These notes report only estimates from a machine-learned model of what the named methods would give, not calculations or measurements. Some random noise has been added.

System: a single W interstitial as a nearest neighbour of the C-on-In substitution in InP; functional: surrogate HSE06; pairing energy (isolated neutral defects minus neutral pair, positive if bound): 4.2 eV.
As for interstitial Fe and the Pd interstitial on neighbouring sites in MgO (Fm-3m) (remark: all defects neutral), the binding energy with surrogate HSE06 comes out at 2.9 eV.
Surrogate r2SCAN puts the segregation energy for the Nb5Si3 (relaxed from COD 1528784)/SiGe(001) interface with an interstitial Mo atom (remark: an idealized interface) at about -3.0 eV.
In the surrogate r2SCAN+rVV10 description of the Bi(0001)-on-NiSi2(110) (fluorite structure) interface carrying 7.3 atoms/nm² of Zr (remark: this method has passed no lab check, and failed one on pairs that react), the relaxed separation work (lower of the values for leaving the impurity on the film or on the substrate) is about 2.1 J/m2.
We consider a film of Ta(110) on N-ended ε-Fe2N-type Ta2N(11-21) with an amount of Mn equivalent to 0.31 ML at the interface (remark: not checked against measurements), for which the surrogate r2SCAN work of separation is about 3.8 J/m².
Q: What is the surrogate r2SCAN interfacial dopant segregation energy for the Bi_Si substitutional defect at the amorphous Ta0.9Nb0.1O2.5/Si(001) interface (remark: an idealized interface; a learned potential made the glass)? A: -0.5 eV.
The surrogate HSE06 prediction for the binding energy (cost of moving the two defects far apart, all species neutral) of the Cu interstitial and S occupying one O site on neighbouring sites in cuprite Cu2O is about 0.33 eV.
If you need the binding energy (energy released when two neutral defects form a neutral pair) for interstitial N in the first coordination shell of interstitial H in zinc-blende ZnSe, surrogate HSE06 gives 4.20 eV.
We consider the defect in Ge (Fd-3m) made by adding an extra Fe atom between lattice sites to a cluster of four C substituted next to a vacancy, for which the surrogate HSE06 attachment energy (one extra neutral interstitial joining a neutral cluster, positive if bound) is 2.86 eV.
For reference, the surrogate HSE06 pair binding energy for AlAs (F-43m) containing substitutional Br on the As site and Sc at an interstitial site as nearest neighbours (remark: all defects neutral) is -0.1 eV.
Surrogate r2SCAN predicts the interfacial work of separation (both surfaces relaxed, impurity retained by the one that binds it more strongly) for a film of Os(0001) on β-gallia-type Ga2O3(100) with N at 0.62 monolayer coverage at the interface (remark: not checked against measurements) to be about 0.0 J/m2.
We consider the Ir(111)/HfO2(101) (tetragonal zirconia structure) interface after the addition of Cl at a dose of 6.7e14 cm^-2 (remark: not checked against measurements), for which the surrogate r2SCAN relaxed interfacial work of separation is 0.0 J/m².
Property: interface segregation energy; system: Ti at an interstitial site at the plane of contact between EuSi2 and Ge(110) (remark: an idealized interface); surrogate r2SCAN value: -2.9 eV.
Question: For an interstitial Fe atom at the boundary between Si(001) and a film of La5Si3 (remark: an idealized interface), what is the best-site segregation energy in surrogate r2SCAN? Answer: -1.8 eV.
In surrogate r2SCAN, the dopant segregation energy (positive if the dopant prefers the semiconductor interior to every interface site) associated with interstitial Ag at an interface site in the Ta5Si3 (relaxed from COD 1528331)/SiGe(001) stack (remark: an idealized interface) is about -2.2 eV.
For the Zr interstitial where Cu3Se2 (relaxed from COD 9009856) meets Si(001) (remark: an idealized interface), surrogate r2SCAN gives the segregation energy per dopant atom as about -2.91 eV.
The neutral binding energy (referenced to the two isolated neutral defects, positive if pairing is favoured) that surrogate HSE06 assigns to interstitial O with a single P atom replacing C as its nearest neighbour in 4H-SiC is about 2.19 eV.
Surrogate HSE06 puts the capture energy (drop in energy on adding one neutral interstitial to the neutral cluster) for the Cu interstitial trapped by the vacancy-centred AlV cluster in Si (Fd-3m) at 3.1 eV.
